Estimates, from a fitted model

Columns: ML-estimated coefficient of thermal conductivity [W/mK]; ML-estimated polycrystalline bulk modulus [GPa]; ML-estimated volume per atom [Å^3]; ML-estimated highest phonon frequency [cm⁻¹]
ScZrSb (scandium zirconium antimonide) = 13 85 22.7 240
AlP0.8Sb0.2 = 17 83 22.0 450
Gd2.99Pb0.01Fe5O12 (gadolinium lead iron oxide) (Ia-3d) = 4.8 157 12.09 730
K3Ca3InP4 (potassium calcium indium phosphide) = 1.8 34.6 28.0 310
ZnSnP1.6As0.4 = 3.6 69 23.0 350
Mn3Te6P2 = 2.1 26.8 27.2 390
Na10ZnTe3F6 = 1.6 35.0 19.38 330
intermetallic Zn3.23Sc0.77Bi3 = 1.9 47.4 26.6 230
Nb4NiTe4 (niobium nickel telluride) = 2.1 63 23.3 270
MnSnS3 (manganese tin sulfide) = 1.8 42.2 21.0 340
Nd3Sc5O12 (neodymium scandium oxide) = 3.9 172 12.81 680
Se2.95Te0.05P3.71O0.22 = 1.5 12.5 26.1 690
RbPt2S2 (rubidium platinum sulfide) (I4/mmm) = 6.2 32.4 23.3 390
LaTl9Te6 = 0.45 29.4 32.6 130
Mg3PbI8 = 0.60 16.8 37.2 240
RbRuBr4 = 0.8 11.9 32.0 270